Estimates only: a machine-learned model predicted what each named method would give, and no value below is a calculation or measurement. Some random noise has been added.

As for a vacancy with three In on neighbouring lattice sites in silicon with an interstitial C atom attached (remark: all defects neutral), the stepwise interstitial binding energy with ML-predicted HSE06 comes out at about 3.51 eV.
The neutral binding energy (referenced to the two isolated neutral defects, positive if pairing is favoured) that ML-predicted HSE06 assigns to a substitutional Au atom and a substitutional Ba atom side by side in germanium is about 1.7 eV.
Within the ML-predicted HSE06 approximation, the defect-defect binding energy for substitutional F on the Si site immediately neighbouring Li substituting for Si in SiGe, ordered as zinc blende (the real alloy is random) (remark: all defects neutral) takes the value 2.2 eV.
In the ML-predicted HSE06 description of Se substituting for Si next to interstitial N in Si, the association energy (energy released on pairing, with all species neutral) is 1.6 eV.
Modelling the Y-on-Ge substitution adjacent to the Sn_Ge substitutional defect in SiGe, ordered as zinc blende (the real alloy is random) with ML-predicted HSE06, one finds that the neutral complex binding energy is about 0.35 eV.
Checked the ML-predicted HSE06 pair binding energy for the nearest-neighbour pair of an extra Zr atom between lattice sites and one La atom in place of a host Ge atom in SiGe, ordered as zinc blende (the real alloy is random) (remark: all defects neutral) and got 2.29 eV.
System: one C atom in place of a host Si atom next to Fe at a site normally held by Ge in SiGe (F-43m) (remark: all defects neutral); functional: ML-predicted HSE06; defect-pair binding energy: 0.73 eV.
Modelling Mo substituting for Si and the P-on-Si substitution side by side in Si with ML-predicted HSE06, one finds that the defect binding energy (pair and separate parts all uncharged, positive means bound) is 2.0 eV.
In the ML-predicted HSE06 description of S occupying one Ge site in the first coordination shell of one N atom in an interstitial position in SiGe, ordered as zinc blende (the real alloy is random), the binding energy (energy released when two neutral defects form a neutral pair) is about 2.05 eV.
In ML-predicted HSE06, the neutral binding energy (referenced to the two isolated neutral defects, positive if pairing is favoured) associated with a defect pair in SiGe, ordered as zinc blende (the real alloy is random) with a single Fe interstitial next to an interstitial Pd atom is 1.1 eV.
